Approximate values from a learned model for materials that may not exist (not simulated directly).

Calculations on Nb as a dilute alloying solute in Cu (copper) (space group Fm-3m, No. 225) with ML-r²SCAN yield a heat of solution with respect to the pure elemental solute of 1.32 eV.

Calculations on β-Al0.75Ga1.25O3/β-Al0.75In0.5Ga0.75O3 on β-Al0.75Ga1.25O3(010) with an ML model of a dielectric-dependent hybrid + SOC (remark: this method failed a lab check) yield a VBO (β-Al0.75Ga1.25O3 − β-Al0.75In0.5Ga0.75O3) of -0.08 eV.